Estimated by a model fitted to DFT

Mg on Al's site next to interstitial N in wurtzite AlN was studied in ML-predicted HSE06, where its complex binding energy, Mg_Al(0) + N_i(+2) → Mg_Al–N_i(+2) equals 1.78 eV. Within ML-HSE06, Nb at a Hf site paired with Zr on the Hf site in monoclinic HfO2 is found to have a binding energy of the pair in charge state +1 of 0 eV. Within ML-HSE06, C on Si's site next to interstitial Co in 4H-SiC is found to have a binding energy (positive if they attract) (C_Si(0) + Co_i(+1) → C_Si–Co_i(+1)) of 0.91 eV. Within estimated HSE06, one Fe atom in an interstitial position paired with Zn on the Si sublattice at nearest-neighbour distance in silicon is found to have a binding energy associated with Zn_Si(-2) + Fe_i(+1) → Zn_Si–Fe_i(-1) of 1.3 eV. B on C's site next to Bi on C's site in C (space group Fd-3m) was studied in estimated HSE06, where its binding energy (positive if they attract) (B_C(-1) + Bi_C(0) → B_C–Bi_C(-1)) equals 0.24 eV. Within ML-estimated HSE06, Ti substituting for W next to the Te_Se substitutional defect in 2H-WSe2 (space group P63/mmc) is found to have an energy gain upon Te_Se(0) + Ti_W(0) → Te_Se–Ti_W(0) of 0.14 eV. Within ML-estimated HSE06, a complex of Be on the Zr site and a vacant O site in HfZrO4 (space group Pc) (an ordered alloy) is found to have a neutral complex dissociation energy of 7.03 eV. Ca on Ga's site next to Te on As's site in zinc-blende GaAs (space group F-43m) was studied in ML-HSE06, where its reaction energy gain for Ca_Ga(-1) + Te_As(+1) → Ca_Ga–Te_As(0) equals 0.43 eV.